Estimates, from a fitted model

# ML-estimated band gap [eV]; ML-estimated Young modulus [GPa]; ML-estimated indentation hardness [GPa]; ML-estimated Debye temperature Θ_D [K]; ML-estimated formation enthalpy [eV/atom]
KNdS4Ge (Ama2): 3.17 37.6 2.24 225 -1.5
CuPSe: 1.04 78 3.70 279 -0.19
Cs3Yb0.96Bi1.04Cl9: 2.74 22.2 0.95 148 -2.1
Cd0.2Mg0.8Se: 3.30 42.8 1.38 233 -1.3
TaCrS4 (P-6m2): 0.78 76 3.70 271 -1.0
K3VSe4 (I-43m): 1.84 16.8 0.93 157 -1.1
BiIn2BS6: 1.86 46.6 1.99 215 -0.55
Na3RhF6: 3.32 56 2.50 364 -2.6